# A fitted model's guesses for real and hypothetical materials (not first-principles results)

beta-calcium, dilute limit of Sn doping by ML-r2SCAN => impurity solution energy relative to its pure element -1.4 eV
Ti (titanium) in P6₃/mmc, dilute limit of Mo doping by ML-r2SCAN => impurity solution energy relative to its pure element 0.6 eV